# Neural-network predictions (not simulated directly)

ML-r2SCAN run on BaP8 (barium phosphide) (P-1), (-221) surface finished: surface energy γ = 0.58 J m⁻²
ML-r2SCAN+rVV10 with HSE06 band edges run on ZrSe3 (001)/Ca4Bi2O (001) heterostructure finished: band offset VBM(ZrSe3) − VBM(Ca4Bi2O) = -1.07 eV